Q: What does ML-r²SCAN+rVV10 with HSE06 band edges give for an In(101) contact to single-layer InSe (remark: this method failed a lab check)?
A: The E_c − E_F at the interface is 0.11 eV.

Q: What does ML-r²SCAN+rVV10 with HSE06 band edges give for monolayer GeS on Ga(010) (remark: this method failed a lab check)?
A: The E_c − E_F at the interface is 1.03 eV.

Task: estimate the ML-r²SCAN+rVV10 with HSE06 band edges result for monolayer WSi2N4 on TiC(100) (remark: this method failed a lab check).
Answer: E_c − E_F at the interface 1.39 eV

Q: What does ML-r²SCAN+rVV10 with HSE06 band edges give for monolayer antimonene on AuAl2(111) (remark: this method failed a lab check)?
A: The E_c − E_F at the interface is 0.73 eV.

Q: What does ML-r²SCAN+rVV10 with HSE06 band edges give for monolayer GaTe on WSi2(110) (remark: this method failed a lab check)?
A: The E_c − E_F at the interface is 0.52 eV.

Q: What does ML-r²SCAN+rVV10 with HSE06 band edges give for a Sc(10-10) contact to single-layer SnO (remark: this method failed a lab check)?
A: The E_c − E_F at the interface is 1.85 eV.

Task: estimate the ML-r²SCAN+rVV10 with HSE06 band edges result for a ZrN(100) contact to single-layer h-BN (remark: this method failed a lab check).
Answer: E_c − E_F at the interface 0.72 eV

Task: estimate the ML-r²SCAN+rVV10 with HSE06 band edges result for a Cr(100) contact to single-layer SnS2 (remark: this method failed a lab check).
Answer: E_c − E_F at the interface 0.75 eV

Task: estimate the ML-r²SCAN+rVV10 with HSE06 band edges result for a NbN(100) contact to single-layer SnS (remark: this method failed a lab check).
Answer: E_c − E_F at the interface 0.53 eV

Q: What does ML-r²SCAN+rVV10 with HSE06 band edges give for a Pt3Sn(111) contact to single-layer α-In2Se3 (octahedral In down) (remark: this method failed a lab check)?
A: The E_c − E_F at the interface is -0.31 eV.

Task: estimate the ML-r²SCAN+rVV10 with HSE06 band edges result for an Ag(110) contact to single-layer ZrSe3 (remark: this method failed a lab check).
Answer: E_c − E_F at the interface 0.32 eV

Task: estimate the ML-r²SCAN+rVV10 with HSE06 band edges result for a TaN(110) contact to single-layer MoS2 (remark: this method failed a lab check).
Answer: E_c − E_F at the interface 0.54 eV

Q: What does ML-r²SCAN+rVV10 with HSE06 band edges give for a HfSiS contact to single-layer WSSe (Se side down) (remark: this method failed a lab check)?
A: The E_c − E_F at the interface is 1.48 eV.

Q: What does ML-r²SCAN+rVV10 with HSE06 band edges give for a NbSe2 contact to single-layer MoSSe (S side down) (remark: this method failed a lab check)?
A: The E_c − E_F at the interface is 1.18 eV.

Task: estimate the ML-r²SCAN+rVV10 with HSE06 band edges result for a PtTe contact to single-layer BiOBr (remark: this method failed a lab check).
Answer: E_c − E_F at the interface -0.04 eV

Task: estimate the ML-r²SCAN+rVV10 with HSE06 band edges result for monolayer MoTe2 on Bi(0001) (remark: this method failed a lab check).
Answer: E_c − E_F at the interface 0.30 eV